README: all listed values are machine-learned estimates of what the stated method would give and should not be cited as calculations or measurements. Some random noise has been added.

The neutral-state binding energy for Ag occupying one Ge site as a nearest neighbour of B substituting for Ge in SiGe, ordered as zinc blende (the real alloy is random), according to surrogate HSE06, is 0.2 eV.
For the CBi2V complex in Si, the surrogate HSE06 total neutral-cluster binding energy is about 3.6 eV.
For the neutral-pair binding energy (positive when the pair is more stable than its separate neutral parts) for one B atom in place of a host Ge atom in the first coordination shell of Ni occupying one Ge site in SiGe, the surrogate HSE06 value is -0.4 eV.
Applied to the Sn_Si substitutional defect immediately neighbouring the Cu_Si substitutional defect in SiGe (F-43m), surrogate HSE06 gives the binding energy (drop in energy from two distant neutral defects to one neutral pair) as 0.41 eV.
The interstitial detachment energy (cost of moving the added interstitial far from the cluster, all species neutral) for the dopant-decorated vacancy Se4V in Si (Fd-3m) after capturing the Hf interstitial, according to surrogate HSE06, is 1.3 eV.
Note that the surrogate HSE06 neutral complex binding energy for the 1NN complex of one Zr atom in an interstitial position with Zn substituting for Si in SiGe (F-43m) is 2.23 eV.
Checked the surrogate HSE06 interstitial binding energy (relative to the existing neutral cluster and a distant neutral interstitial, positive if bound) for an extra Zr atom between lattice sites held at the vacancy-dopant cluster Zn4V in silicon and got 2.1 eV.
Question: For silicon with a single La atom replacing Si sitting right next to Te on a host lattice site, what is the neutral-pair binding energy (positive when the pair is more stable than its separate neutral parts) in surrogate HSE06? Answer: 2.7 eV.
